Estimated by a model fitted to DFT

When hexagonal BeO(10-10) covered by cubic TiC(100) is calculated with ML-estimated r2SCAN+rVV10 (remark: this method failed a lab check: work of separation), the ideal work of separation is 0.7 J/m². We ran ML-estimated r2SCAN+rVV10 on trigonal CaCd2P2(0001) covered by orthorhombic CsO(010) and found that its ideal work of separation is 0.64 J/m². We ran ML-estimated r2SCAN+rVV10 on F-43m GaAs(110) on I41/amd BaCu2O2(100) and found that its ideal work of separation is 0.65 J/m². We ran ML-estimated r2SCAN+rVV10 on Ti(0001) in contact with BaO(001) (remark: this method failed a lab check: a work of adhesion's change between two substrates) and found that its ideal work of separation is 1.63 J/m². We ran ML-estimated r2SCAN+rVV10 on P-3m1 NiTe2(0001) on Cmcm Pd3S(001) and found that its ideal work of separation is 1.67 J/m². When Ba(110) in contact with BaO-terminated BaZrO3(001) is calculated with ML-estimated r2SCAN+rVV10 (remark: this method failed a lab check: a work of adhesion's change between two substrates), the ideal work of separation is 0.66 J/m². We ran ML-estimated r2SCAN+rVV10 on orthorhombic LaInO3(100) covered by cubic LaH2(110) (remark: this method failed a lab check: work of separation) and found that its ideal work of separation is 1.9 J/m². We ran ML-estimated r2SCAN+rVV10 on Ba(110) in contact with TaN-terminated Ta2N(−12−11) (remark: this method has passed no lab check, and failed one on pairs that react) and found that its ideal work of separation is 1.69 J/m².